Estimated by a model fitted to DFT

We ran estimated r2SCAN+rVV10 on Im-3m W(111) on P63/mmc TlInS2(10-12) (remark: this method failed a lab check: work of separation) and found that its interfacial work of separation is 2.45 J/m².
We ran estimated r2SCAN+rVV10 on half-Heusler HoNiSb(110) with a rock-salt nickel oxide (100) overlayer and found that its interfacial work of separation is 1.31 J/m².
When Ni(001) on NbB(111) (CrB structure) is calculated with estimated r2SCAN+rVV10 (remark: this method has passed no lab check, and failed one on pairs that react), the interfacial work of separation is 4.59 J/m².
We ran estimated r2SCAN+rVV10 on calcium(001)/titanium monoboride (101) (FeB structure) (remark: this method has passed no lab check, and failed one on pairs that react) and found that its interfacial work of separation is 2.23 J/m².